Compound, Space group, Method, Resistivity times mean free path along worst axis [×10⁻¹⁶ Ω m²]
Nd3Si6Pd9Au, "Pm, No. 6", ML-DFT-r2SCAN, 33.8
GaNi9Sn2, P4/mmm, ML-DFT-r2SCAN, 32.2
HfGaIrSn, "I-4m2, No. 119", ML-DFT-r2SCAN, 32.9
Ti2IrSn, P4/mmm, ML-DFT-r2SCAN, 17.9
ordered In0.125Ga0.75Al0.125, "C2/m, No. 12", ML-DFT-r2SCAN, 11.9
Hf3Al9Co2Ni, "Cm, No. 8", ML-DFT-r2SCAN, 39.5
Ca2La6Ir3RhAu4, "P-1, No. 2", ML-DFT-r2SCAN, 37.5
ScFeZn, "P-62m, No. 189", ML-DFT-r2SCAN, 27.8
ScTaAl, Cmcm, ML-DFT-r2SCAN, 41.8
PtCuAuZn, "Pmmm, No. 47", ML-DFT-r2SCAN, 19.4
HfCuGeF, "P4/nmm, No. 129", ML-DFT-r2SCAN, 110
La2Pt3Al4In, "P-4m2, No. 115", ML-DFT-r2SCAN, 42.2
BaPtAs2, "P2/m, No. 10", ML-r²SCAN+rVV10, 122
Sr2MgCu3Ag3As5, "P4/mmm, No. 123", ML-DFT-r2SCAN, 92
Zn15Sb4Au5, "P4/mbm, No. 127", ML-DFT-r2SCAN, 41.1
Sc2SnB2Ru7Pt3, "P4/mmm, No. 123", ML-DFT-r2SCAN, 18.7